{"formula": "rhombohedral ZnSnO₃", "sg": "R3c", "case": "Cl_O defect", "xc": "ML-r²SCAN with HSE06 band edges", "remark": "further charges may be stable", "(+/0) defect level above the top of the valence band [eV]": 3.14}
{"formula": "bismuth(0001) coating on yttrium fluoride (001) (β-YF3 structure)", "xc": "ML-r²SCAN+rVV10", "remark": "this method failed a lab check", "separation work [J/m^2]": 0.30}